Surrogate-model predictions

crystal, space group, system, method, result
Si2N2O, Cmc21, Lu on Si's site next to interstitial Cr, ML-HSE06, E_bind (energy cost of separating the pair) for neutral defects 3.72 eV
B4 ZnO, -, B on Zn's site next to interstitial F, surrogate HSE06, E_bind (energy cost of separating the pair) for B_Zn^+ + F_i^0 ⇌ (B_Zn–F_i)^+ 0.74 eV
bixbyite indium oxide, -, Ca_In–Ca_In complex, estimated HSE06, E_bind (energy cost of separating the pair) for neutral defects 0.9 eV
monoclinic ZrO2, P21/c, As on Zr's site next to interstitial Cl, ML-estimated HSE06, E_bind (energy cost of separating the pair) for As_Zr^+ + Cl_i^+ ⇌ (As_Zr–Cl_i)^2+ 0.37 eV